Estimated by a model fitted to DFT

ML-r2SCAN+rVV10 predicts that Mo(110)/LaTe(100) has a work of interfacial separation of 1.97 J m-2.
ML-r2SCAN+rVV10 gives TaN(112̄0) (P6̄m2)/B(101̄1) (remark: this method failed a lab check: work of separation) a work of interfacial separation of 3.73 J m-2.
ML-r2SCAN+rVV10 gives fcc Co(110)/Ca₂Si(100) (remark: this method failed a lab check: work of separation) a work of interfacial separation of 2.03 J m-2.
ML-r2SCAN+rVV10 gives Nd(0001)/Ga₂Se₃(010) (remark: this method failed a lab check: work of separation) a work of interfacial separation of 2.02 J m-2.